Crystal  Symmetry  Method  Birefringence at 589 nm
ordered K1.5Li0.5CeSe3  C2/m, monoclinic  ML-r2SCAN+rVV10 shifted to the HSE06 gap  0.49
CuHgPtO4  Imma  ML-r2SCAN shifted to the HSE06 gap  0.205
Cs4BaCe2CuF12  Pmm2, orthorhombic  ML-r2SCAN+U shifted to the HSE06 gap  0.0182
KGaBr6  P1, triclinic  ML-r2SCAN+rVV10 shifted to the HSE06 gap  0.58